Approximate values from a learned model (not simulated directly):

Calculations on Co2Ti3Nb(PO4)6 (R3) with ML-r²SCAN+U (remark: without LO-TO splitting) yield a highest optical phonon frequency at Γ of 1199 cm-1. Calculations on PbNb2O6 (C2/c) with ML-r2SCAN (remark: without LO-TO splitting) yield a highest optical phonon frequency at Γ of 868 cm-1. With ML-r2SCAN, we obtain for a (0001)-oriented surface of LiTaO3 (R-3) (from the bulk band edges) an E_vac − E_VBM of 6.83 eV. Calculations on a-Ag0.3Se0.27Te0.27Sb0.16 with ML-r²SCAN with HSE06's shift (remark: a learned potential made the glass; this method failed a lab check) yield an estimated Tauc optical gap of 0.72 eV.